Learned estimates of DFT results for known or invented materials

According to ML-HSE06 + SOC, the Si0.5625Ge0.3125Sn0.125–Al0.125Ga0.875As0.75P0.25 heterointerface on Ge(110) (remark: this method failed a lab check) has a band offset CBM(second layer) − CBM(first layer) of 0.33 eV.

According to ML-HSE06 + SOC, the GaAsSb (25% Sb)–GaAsP (12.5% P) heterointerface on GaAs0.375P0.625(110) (remark: this method failed a lab check) has a band offset CBM(second layer) − CBM(first layer) of 0.25 eV.

According to ML-HSE06 + SOC, CdSe0.0625Te0.9375/CdTe on CdSe0.625Te0.375(001) (remark: this method failed a lab check) has a band offset CBM(second layer) − CBM(first layer) of 0.10 eV.

At the ML-HSE06 + SOC level, Sn/Si0.78125Ge0.21875 on Si0.5Ge0.5(001) (remark: this method failed a lab check) shows a band offset CBM(second layer) − CBM(first layer) of -0.32 eV.

According to ML-HSE06 + SOC, the HgS–CdMgTe (81.25% Cd) heterointerface on Zn0.1875Cd0.8125Te(001) (remark: this method failed a lab check) has a band offset CBM(second layer) − CBM(first layer) of 1.59 eV.

At the ML-HSE06 + SOC level, the In0.0625Al0.8125Ga0.125As–Al0.5625Ga0.4375As0.4375Sb0.5625 heterointerface on In0.8125Ga0.1875As(110) (remark: this method failed a lab check) shows a band offset CBM(second layer) − CBM(first layer) of 0.32 eV.

According to ML-HSE06 + SOC, the MgSe–InAlAs (68.75% In) heterointerface on InP(001) (remark: this method failed a lab check) has a band offset CBM(second layer) − CBM(first layer) of -0.73 eV.

At the ML-HSE06 + SOC level, the InAlP (56.25% In)–InAsP (87.5% P) heterointerface on InAs(001) (remark: this method failed a lab check) shows a band offset CBM(second layer) − CBM(first layer) of -0.42 eV.